# Output of a DFT surrogate for real and hypothetical materials

Formula & Method & Remark & ΔE_f [eV/atom] \\
\hline
amorphous Al44Zr22Hf20Si14 oxide & ML-r2SCAN+rVV10 & a learned potential made the glass & -3.38 \\
amorphous Zr23Co77 & ML-r²SCAN & a learned potential made the glass & -0.06 \\
glassy Si30.9Al5.9O48.7N14.6 & ML-r2SCAN+rVV10 & a learned potential made the glass & -2.47 \\
glassy zinc-cobalt-silicon-phosphorus (32 at.% Zn, 13 at.% Co, 18 at.% Si and 37 at.% P) & ML-r²SCAN & a learned potential made the glass & -0.10 \\
amorphous Ca57Pd43 oxide & ML-r2SCAN+rVV10 & a learned potential made the glass & -2.01 \\
glassy Si16.2Ga13.8Hf10.6O29.7N29.7 & ML-r2SCAN+rVV10 & a learned potential made the glass & -1.93 \\
melt-quenched amorphous iron-silicon-phosphorus (69 at.% Fe, 14 at.% Si and 17 at.% P) & ML-r²SCAN & a learned potential made the glass & -0.15 \\
amorphous Au78Y22 oxide & ML-r2SCAN+rVV10 & a learned potential made the glass & -1.39 \\
glassy silicon-arsenic-selenium (31 at.% Si, 54 at.% As and 15 at.% Se) & ML-r2SCAN+rVV10 & a learned potential made the glass & -0.02 \\
melt-quenched amorphous cobalt-iron-boron (54 at.% Co, 36 at.% Fe and 10 at.% B) & ML-r²SCAN & a learned potential made the glass & 0.05 \\
amorphous S88Zr12 oxynitride with 62% N & ML-r2SCAN+rVV10 & a learned potential made the glass & -0.93 \\
melt-quenched amorphous zirconium-cobalt-hafnium (79 at.% Zr, 16 at.% Co and 5 at.% Hf) & ML-r²SCAN & a learned potential made the glass & 0.02 \\